Estimated by a model fitted to DFT

## TiN(001) bonded to TaN-terminated tungsten carbide-type TaN(10−11)
ML-r2SCAN+rVV10 results
remark: this method has passed no lab check, and failed one on pairs that react
interface separation energy: 2.17 J/m^2

## film of Zr2Se(010) on LaZn5(10-10)
ML-r2SCAN+rVV10 results
work of separation per unit area: 2.46 J/m^2

## film of Cu3VSe4(100) on BaSrTi2O6(110) [perovskite (100)]
ML-r2SCAN+rVV10 results
work of separation per unit area: 0.98 J/m^2

## film of rhombohedral CuAlO2(01-12) on PrOCl(001)
ML-r2SCAN+rVV10 results
work of separation per unit area: 0.43 J/m^2

## film of YGa2(0001) on Pt3Ge2(001)
ML-r2SCAN+rVV10 results
work of separation per unit area: 2.78 J/m^2

## film of YB12(110) on Tm2O3(110)
ML-r2SCAN+rVV10 results
remark: this method failed a lab check: work of separation
work of separation per unit area: 2.69 J/m^2

## film of Li(100) on TmAu(111)
ML-r2SCAN+rVV10 results
work of separation per unit area: 1.72 J/m^2

## film of BaF2(111) on BaTiF6(10-10)
ML-r2SCAN+rVV10 results
work of separation per unit area: 0.34 J/m^2